Neural-network predictions for possibly hypothetical materials (not simulated directly):

[ML-r²SCAN with HSE06 band edges] Bi₇V₃O₁₈ (P1, no. 1), O self-interstitial (Oᵢ), under the most favorable growth conditions for the defect (remark: further charges may be stable): defect formation energy with EF halfway between the VBM and CBM = 1.00 eV
[ML-HSE06] SeO3 (Pmc21): predicted energy gap = 4.24 eV
[ML-r²SCAN] Ba4Al9Ga3Co15Pt5 (P21/c): predicted energy gap = 0.00 eV
[ML-r²SCAN+rVV10 with HSE06 band edges] Ce(001)–wolframite-structured InTaO₄(010) interface: electron barrier height = 1.02 eV